Rough figures, taken from calculations and perturbed at random

When a complex of B incorporated on the Si sublattice and Mg incorporated on the Si sublattice in 4H-SiC is calculated with approximate HSE06 hybrid DFT (remark: B_Si–Mg_Si can rearrange into a lower defect), the Eb for B_Si^{-} + Mg_Si^{0} ⇌ (B_Si–Mg_Si)^{-} (energy released on pairing) is -0.11 eV.

We ran approximate HSE06 hybrid DFT on a complex of N incorporated on the S sublattice and Nb incorporated on the Mo sublattice in 2H-MoS2 (space group No. 194) and found that its Eb for neutral defects (energy released on pairing) is 0.72 eV.

When a complex of Be incorporated on the Al sublattice and Be incorporated on the Al sublattice in wurtzite AlN is calculated with approximate HSE06 hybrid DFT, the Eb for n-type limit, EF = Ec (energy released on pairing) is -0.91 eV.

When a complex of La incorporated on the Hf sublattice and the Li interstitial in monoclinic HfO2 is calculated with approximate HSE06 hybrid DFT (remark: the host may rearrange around La_Hf(+1)), the Eb for La_Hf^{+} + Li_i^{+} ⇌ (La_Hf–Li_i)^{2+} (energy released on pairing) is 0.06 eV.

We ran approximate HSE06 hybrid DFT on a complex of As incorporated on the Ge sublattice and the H interstitial in tetragonal GeO2 and found that its Eb for As_Ge^{-} + H_i^{+} ⇌ (As_Ge–H_i)^{0} (energy released on pairing) is 1.1 eV.

When Si on Al's site next to a vacancy of La in rhombohedral LaAlO3 (space group R-3c) is calculated with approximate HSE06 hybrid DFT, the Eb for n-type limit, EF = Ec (energy released on pairing) is 0.65 eV.

We ran approximate HSE06 hybrid DFT on a complex of N incorporated on the O sublattice and the F interstitial in α-quartz SiO2 (remark: N_O–F_i can rearrange into a lower defect; F_i can rearrange into a lower defect) and found that its Eb for N_O^{0} + F_i^{0} ⇌ (N_O–F_i)^{0} (energy released on pairing) is 2.65 eV.

We ran approximate HSE06 hybrid DFT on a complex of As incorporated on the N sublattice and the Be interstitial in hexagonal GaN (remark: the host may rearrange around As_N–Be_i(0)) and found that its Eb for neutral defects (energy released on pairing) is 0.8 eV.

We ran approximate HSE06 hybrid DFT on a complex of Ca incorporated on the Al sublattice and an Al vacancy defect in alpha-Al2O3 (space group No. 167) (remark: Ca_Al–v_Al(-1) can rearrange into a lower defect; Ca_Al–v_Al can rearrange into a lower defect; v_Al can rearrange into a lower defect) and found that its Eb for Ca_Al^{-} + Vac_Al^{0} ⇌ (Ca_Al–Vac_Al)^{-} (energy released on pairing) is 0.81 eV.

We ran approximate HSE06 hybrid DFT on a complex of Mg incorporated on the Zn sublattice and the F interstitial in InGaZnO4 (space group No. 10) (chemically ordered alloy) (remark: Mg_Zn–F_i(+1) can rearrange into a lower defect; Mg_Zn–F_i can rearrange into a lower defect; the host may rearrange around Mg_Zn–F_i(+1); F_i(+1) can rearrange into a lower defect; F_i can rearrange into a lower defect) and found that its Eb for Mg_Zn^{0} + F_i^{+} ⇌ (Mg_Zn–F_i)^{+} (energy released on pairing) is 0.54 eV.

When a complex of N on the O site and O on the N site in sinoite (Si2N2O) is calculated with approximate HSE06 hybrid DFT, the Eb for N_O^{-} + O_N^{+} ⇌ (N_O–O_N)^{0} (energy released on pairing) is 1.36 eV.

We ran approximate HSE06 hybrid DFT on a complex of N incorporated on the O sublattice and an O vacancy defect in HfZrO4 (space group No. 7) (chemically ordered alloy) (remark: a level of N_O–v_O may be missing) and found that its Eb for neutral defects (energy released on pairing) is 2.67 eV.

We ran approximate HSE06 hybrid DFT on Al on C's site next to S on C's site in C (space group Fd-3m) and found that its Eb for neutral defects (energy released on pairing) is 3.89 eV.

When a complex of Ca incorporated on the Zr sublattice and Mg incorporated on the Zr sublattice in baddeleyite (ZrO2) is calculated with approximate HSE06 hybrid DFT (remark: the host may rearrange around Ca_Zr–Mg_Zr(-1)), the Eb for Ca_Zr^{-} + Mg_Zr^{0} ⇌ (Ca_Zr–Mg_Zr)^{-} (energy released on pairing) is 1.24 eV.

We ran approximate HSE06 hybrid DFT on a complex of Be incorporated on the Ga sublattice and a Sb vacancy defect in zinc-blende GaSb (remark: the host may rearrange around Be_Ga–v_Sb(-2); v_Sb(-1) can rearrange into a lower defect; v_Sb can rearrange into a lower defect) and found that its Eb for Be_Ga^{-} + Vac_Sb^{-} ⇌ (Be_Ga–Vac_Sb)^{2-} (energy released on pairing) is -0.37 eV.

We ran approximate HSE06 hybrid DFT on a complex of Ca incorporated on the Ga sublattice and Si incorporated on the Ga sublattice in β-Ga2O3 and found that its Eb for Ca_Ga^{-} + Si_Ga^{+} ⇌ (Ca_Ga–Si_Ga)^{0} (energy released on pairing) is 0.75 eV.